Among its properties, cubic Eu1.94Dy0.06O3 (Im-3m, No. 229) has an ML-estimated bandgap of 4.7 electronvolts.
Among its properties, As2Se2O has an ML-estimated bandgap of 1.9 electronvolts.
Among its properties, Sb2FeO6 has an ML-estimated bandgap of 0.9 electronvolts.
Among its properties, Cs3FeC6N6 has an ML-estimated bandgap of 4.6 electronvolts.
Among its properties, Ge0.66SPb0.34 has an ML-estimated bandgap of 1.0 electronvolts.